Estimated by a model fitted to DFT

{"formula": "wurtzite AlN", "case": "Al-site Mn adjacent to N on the Al site", "xc": "estimated HSE06", "remark": "shallow levels aren't counted", "transition level ε(-2/-3) measured down from the CBM [eV]": 1.36}
{"formula": "zinc-blende SiGe", "case": "Si-site Sb adjacent to H at an interstitial site, modeled as an ordered alloy", "xc": "ML-estimated HSE06", "remark": "shallow levels aren't counted", "transition level ε(+2/0) measured down from the CBM [eV]": 1.04}